# Properties predicted by machine learning for known or invented materials (not simulated directly)

ML-r2SCAN+rVV10 with HSE06 band edges run on Cmcm V2B3(010) on Pm-3m SrTiO3(100) (remark: this method failed a lab check) finished: barrier height ΦBn = 0.4 eV
ML-r2SCAN+rVV10 with HSE06 band edges run on P63/mmc Ti2GaN(0001) on R3m GeTe(11-20) (remark: this method failed a lab check) finished: barrier height ΦBn = 0.3 eV
ML-r2SCAN+rVV10 with HSE06 band edges run on NaYS₂ (0001) [R3̄m] contacted by Fe (100) [Im3̄m] (remark: this method failed a lab check) finished: barrier height ΦBn = 0.6 eV
ML-r2SCAN+rVV10 with HSE06 band edges run on P63/mmc Cr2AlC(0001) on Pca21 PtGeSe(100), fit 2 (remark: this method failed a lab check) finished: barrier height ΦBn = 0.2 eV
ML-r2SCAN+rVV10 with HSE06 band edges run on C (100) [Fd3̄m] contacted by Pt₃Si (101̄) [C2/m] (remark: this method failed a lab check) finished: barrier height ΦBn = 4.5 eV
ML-r2SCAN+rVV10 with HSE06 band edges run on KN₃ (112) [I4/mcm] contacted by V₂AlC (0001) [P6₃/mmc] (remark: this method failed a lab check) finished: barrier height ΦBn = 1.8 eV
ML-r2SCAN+rVV10 with HSE06 band edges run on CaSnO₃ (010) [Pnma] contacted by TiIr₃ (110) [Pm3̄m], coincidence cell 2 (remark: this method failed a lab check) finished: barrier height ΦBn = 1.2 eV
ML-r2SCAN+rVV10 with HSE06 band edges run on SrTa₄O₁₁ (112̄0) [P6₃22] contacted by CaAg (001) [Cmcm] (remark: this method failed a lab check) finished: barrier height ΦBn = 0.6 eV
ML-r2SCAN+rVV10 with HSE06 band edges run on KCl (100) [Fm3̄m] contacted by Hf₂Ge (211) [I4/mcm] (remark: this method failed a lab check) finished: barrier height ΦBn = 1.3 eV
ML-r2SCAN+rVV10 with HSE06 band edges run on Pm-3m TbHg(100) on I4/mmm Sr2TiO4(001), fit 2 (remark: this method failed a lab check; 4f levels left out) finished: barrier height ΦBn = -0.1 eV
ML-r2SCAN+rVV10 with HSE06 band edges run on R-3m HgIn(01-12) on P21/c As2Se3(010) (remark: this method failed a lab check) finished: barrier height ΦBn = 0.7 eV
ML-r2SCAN+rVV10 with HSE06 band edges run on I4/mmm In(101) on R-3c Ga2O3(0001) (remark: this method failed a lab check) finished: barrier height ΦBn = 1.1 eV
ML-r2SCAN+rVV10 with HSE06 band edges run on SnF₃ (100) [Fm3̄m] contacted by Mo₂C (010) [Pbcn] (remark: this method failed a lab check) finished: barrier height ΦBn = 1.3 eV
ML-r2SCAN+rVV10 with HSE06 band edges run on SnO₂ (110) [P4₂/mnm] contacted by VH₂ (110) [Fm3̄m] (remark: this method failed a lab check) finished: barrier height ΦBn = -0.3 eV
ML-r2SCAN+rVV10 with HSE06 band edges run on Li₃Sb (110) [Fm3̄m] contacted by ZrW₂ (111) [Fd3̄m], coincidence cell 3 (remark: this method failed a lab check) finished: barrier height ΦBn = 0.4 eV
ML-r2SCAN+rVV10 with HSE06 band edges run on Y₂Si₂O₇ (010) [C2/m] contacted by LaBi (100) [Fm3̄m] (remark: this method failed a lab check) finished: barrier height ΦBn = 2.2 eV